Values estimated by a neural network for known or invented materials:

At the ML-r2SCAN+rVV10 level, cubic NaF(100)/rocksaline MgMoN2(10-12) (remark: this method failed a lab check) shows an ideal work of separation (W_sep) of 0.60 J/m².

According to ML-r2SCAN+rVV10, R-3 NiTiO3(10-11) on F-43m CuI(110) (remark: this method failed a lab check) has an ideal work of separation (W_sep) of 0.48 J/m².

According to ML-r2SCAN+rVV10, cubic C(100)/orthorhombic Ta3N5(001) (remark: this method failed a lab check) has an ideal work of separation (W_sep) of 3.02 J/m².

At the ML-r2SCAN+rVV10 level, trigonal Tm2O2S(0001)/perovskite YScO3(110) (remark: this method failed a lab check) shows an ideal work of separation (W_sep) of 1.79 J/m².

At the ML-r2SCAN+rVV10 level, orthorhombic BaTiO3(100)/scheelite-type SrZnF4(001) (remark: this method failed a lab check) shows an ideal work of separation (W_sep) of 1.42 J/m².

At the ML-r2SCAN+rVV10 level, cubic PbSe(100)/orthorhombic MoP2(010) (remark: this method failed a lab check) shows an ideal work of separation (W_sep) of 0.61 J/m².

At the ML-r2SCAN+rVV10 level, Fm-3m Cu(111) on P3121 GaPO4(10-10) (remark: this method failed a lab check) shows an ideal work of separation (W_sep) of 0.69 J/m².

According to ML-r2SCAN+rVV10, mullite-type Bi2Al4O9(001)/orthorhombic CaSc2O4(100) (remark: this method failed a lab check) has an ideal work of separation (W_sep) of 1.01 J/m².

According to ML-r2SCAN+rVV10, P63/mmc Hf(10-11) on Ia-3 Lu2O3(110) (remark: this method failed a lab check) has an ideal work of separation (W_sep) of 2.16 J/m².

At the ML-r2SCAN+rVV10 level, cubic SrSe(100)/hexagonal YCuO2(10-10) (remark: this method failed a lab check) shows an ideal work of separation (W_sep) of 0.59 J/m².

According to ML-r2SCAN+rVV10, orthorhombic GeS(100)/rhombohedral Ba2PCl(0001), lattice match 2 (remark: this method failed a lab check) has an ideal work of separation (W_sep) of 0.20 J/m².

According to ML-r2SCAN+rVV10, bcc Li(110)/rhombohedral TlSbTe2(0001) (remark: this method failed a lab check) has an ideal work of separation (W_sep) of 1.11 J/m².

At the ML-r2SCAN+rVV10 level, cubic SrTe(100)/cubic ZrO2(111) (remark: this method failed a lab check) shows an ideal work of separation (W_sep) of 0.53 J/m².

At the ML-r2SCAN+rVV10 level, trigonal Ge2Sb2Te5(0001)/cubic CsPbCl3(110) (remark: this method failed a lab check) shows an ideal work of separation (W_sep) of 0.23 J/m².

According to ML-r2SCAN+rVV10, rock-salt NdSb(100)/orthorhombic Co2Si(100) (remark: this method failed a lab check) has an ideal work of separation (W_sep) of 2.68 J/m².

According to ML-r2SCAN+rVV10, 1T'-MoTe2(001)/cubic ZnSe(110) (remark: this method failed a lab check) has an ideal work of separation (W_sep) of 0.26 J/m².